Estimated by a model fitted to DFT

We ran ML-predicted r2SCAN+rVV10 on tetragonal Cu₂HgSiTe₄(103) on orthorhombic Li₂PdO₂(001) and found that its ideal work of separation is 0.42 J/m2.